Approximate values from a learned model

[ML-hybrid DFT (HSE06)] BiF₃ [#44]: normal-incidence reflectance below the band gap = 0.079